Estimates, from a fitted model

For each compound: ML-estimated enthalpy of formation [eV atom⁻¹]; ML-estimated thermal conductivity [W/(m K)]; ML-estimated Debye temperature [K]; ML-estimated shear modulus [GPa]
C3ICl2 is 0.03, 1.69, 170, 5.6
Nb5B3 (I4/mcm) is -0.65, 75, 620, 170
Ta3Mn is -0.07, 19.9, 300, 88
SrH2O2 is -2.0, 8.1, 340, 19.6
La2Ti is -0.01, 7.3, 180, 17.0
iron monochloride is -0.8, 3.18, 210, 14.2
Zr4Zn is -0.15, 13.6, 290, 40.1
potassium hexachloroniobate(IV) is -1.9, 0.80, 180, 7.0
GaClO is -1.9, 6.4, 280, 21.2
Na8Ir2O9 is -1.5, 3.15, 340, 29.3
GaCo2 is -0.19, 19.2, 390, 64
Ca2Pr is -0.04, 12.4, 190, 10.3
CsZnBr3 is -1.6, 0.445, 120, 6.0
NdP5 is -0.66, 3.65, 330, 31.9
Na3Mg4Cl11 is -2.2, 1.66, 280, 12.5
rhodium tribromide is -0.59, 1.96, 160, 13.4
PtSe is -0.32, 11.3, 190, 27.2
Mn0.24Nb3.76N4.6O0.48 is -1.2, 13.9, 540, 146
CrGaS3 is -0.9, 3.05, 310, 26.7
N8O is 0.58, 2.24, 190, 4.22
Pt4S is -0.03, 13.0, 190, 45.9
AsO2F is -1.6, 5.9, 320, 23.0
Gd5As3 is -1.3, 2.43, 230, 37.4
Sn4Te3 is -0.23, 5.3, 180, 18.3
K2TaCo6 is 0.10, 12.6, 250, 28.4
Y3Si3SbO5 is -2.5, 8.4, 390, 51
Y3P is -0.9, 2.00, 290, 35.4
VCo2Cl5 is -1.1, 1.70, 210, 12.8
Cr2Tl3P3S12 is -0.57, 0.90, 190, 12.5
Tb0.15Gd0.85ZnO2.968 is -2.8, 2.96, 410, 63
Cu3CrO2 is -1.0, 3.82, 350, 47.3
KVSe2Cl2 is -1.2, 0.80, 160, 7.0